Surrogate-model predictions

tetragonal CuAu(110)/cubic TiRe(110) by ML-estimated r²SCAN+rVV10 => ideal work of separation (W$_{sep}$) 4.3 J m-2
hexagonal Cr$_2$AlC(0001)/cubic LaMg(111) by ML-estimated r²SCAN+rVV10 => ideal work of separation (W$_{sep}$) 3 J m-2